Estimated by a model fitted to DFT

Compound, Functional, Remark, Ideal work of separation [J/m^2]
film of ScRh3(100) on arsenic telluride (100), ML-predicted r²SCAN+rVV10, this method failed a lab check: work of separation, 3.26
Fm-3m Mg2Si(111) on F-43m GaN(110), ML-predicted r²SCAN+rVV10, -, 1.27
film of lithium(111) on lutetium pyrosilicate (010), ML-predicted r²SCAN+rVV10, this method failed a lab check: work of separation, 1.51
film of zirconium dodecaboride (100) on BaAg5(11-21), ML-predicted r²SCAN+rVV10, -, 2.16
film of Zr3Te(101) on Nb2Se9(010), ML-predicted r²SCAN+rVV10, this method failed a lab check: work of separation, 3.09
film of dihafnium silicide (211) on KHoS2(0001), ML-predicted r²SCAN+rVV10, this method failed a lab check: work of separation, 0.32
film of YCu5(10-10) on strontium oxide (100), ML-predicted r²SCAN+rVV10, this method failed a lab check: work of separation, 1.02
film of dimolybdenum carbide (010) on KLaTe2(0001), ML-predicted r²SCAN+rVV10, this method failed a lab check: work of separation, 0.39
film of Hf5Ge3(10-11) on Ca2AsI(0001), ML-predicted r²SCAN+rVV10, this method failed a lab check: work of separation, 0.45
film of NbPd3(112) on PdHg(110), ML-predicted r²SCAN+rVV10, -, 2.92
C2/c Ta6S(001) on Fddd TiGe2(010), ML-predicted r²SCAN+rVV10, -, 3.99
F-43m TaRuSb(100) on I-43m Li3NbO4(100), ML-predicted r²SCAN+rVV10, -, 0.87
film of titanium disilicide (001) (Fddd) on niobium monoxide (110), ML-predicted r²SCAN+rVV10, -, 2.59
film of dimolybdenum nitride (001) on strontium manganite (100), ML-predicted r²SCAN+rVV10, this method failed a lab check: work of separation, 3.33
film of hexagonal cadmium selenide (11-20) on samarium oxysulfide (0001), ML-predicted r²SCAN+rVV10, -, 0.58
Immm Nb3B4(001) on P21/m HfSe3(001), ML-predicted r²SCAN+rVV10, this method failed a lab check: work of separation, 2.73
film of tantalum hemicarbide (01-11) on BaMg2Bi2(10-11), ML-predicted r²SCAN+rVV10, this method failed a lab check: work of separation, 1.28
film of hexagonal silicon nitride (10-10) on ruthenium diphosphide (010), ML-predicted r²SCAN+rVV10, -, 1.83
film of nickel monosilicide (001) on Ir3Si(101), ML-predicted r²SCAN+rVV10, -, 4.35
Fm-3m MgO(100) on Fm-3m RbBr(100), ML-predicted r²SCAN+rVV10, -, 0.27
film of platinum monogermanide (011) on hafnium diboride (10-11), ML-predicted r²SCAN+rVV10, -, 2.63
film of chromium monoboride (010) on calcium orthostannate (111), ML-predicted r²SCAN+rVV10, this method failed a lab check: work of separation, 2.05
film of palladium silicide (0001) on niobium phosphide (001), ML-predicted r²SCAN+rVV10, -, 3.91
lead(001) bonded to baddeleyite-type zirconia(111), ML-predicted r²SCAN+rVV10, this method failed a lab check: a work of adhesion's change between two substrates, 0.42